CdCl6RbRh (P312) by ML-r²SCAN+rVV10 -> hole mass parallel to the c-axis 14.9 m_0